At the ML-r²SCAN shifted to the HSE06 gap with spin–orbit coupling level, LaBi3O4Br4 (Amm2) shows an E_onset (direct absorption, α = 1/μm) of 3.04 eV. At the ML-r²SCAN shifted to the HSE06 gap level, Cs₂B₂S₃O₁₃ (#14) shows an E_onset (direct absorption, α = 1/μm) of 8.93 eV. According to ML-r²SCAN shifted to the HSE06 gap, YRuO₄ (#2) has an E_onset (direct absorption, α = 1/μm) of 2.11 eV. According to ML-r²SCAN+U shifted to the HSE06 gap, NiMnSc₂O₆ (#146) has an E_onset (direct absorption, α = 1/μm) of 3.58 eV. According to ML-r²SCAN+U shifted to the HSE06 gap, Mg₁₄MnVO₁₆ (#123) has an E_onset (direct absorption, α = 1/μm) of 4.62 eV. According to ML-r²SCAN shifted to the HSE06 gap, Cd(BF₄)₂ (#15) has an E_onset (direct absorption, α = 1/μm) of 8.71 eV. According to ML-r²SCAN shifted to the HSE06 gap, Na₃BeH₅ (#140) has an E_onset (direct absorption, α = 1/μm) of 5.65 eV. According to ML-r²SCAN+rVV10 shifted to the HSE06 gap, CsHgBr₂F (#11) has an E_onset (direct absorption, α = 1/μm) of 3.50 eV. At the ML-r²SCAN shifted to the HSE06 gap level, CaB₂Se₄ (#66) shows an E_onset (direct absorption, α = 1/μm) of 3.52 eV. According to ML-r²SCAN shifted to the HSE06 gap, Ca₃ScTa₃N₈ (#166) has an E_onset (direct absorption, α = 1/μm) of 1.66 eV. At the ML-r²SCAN+rVV10 shifted to the HSE06 gap level, KSc5Bi3P3Se20 (P-1) shows an E_onset (direct absorption, α = 1/μm) of 2.17 eV. According to ML-r²SCAN shifted to the HSE06 gap, BaCaH4 (P4/nmm) has an E_onset (direct absorption, α = 1/μm) of 3.35 eV.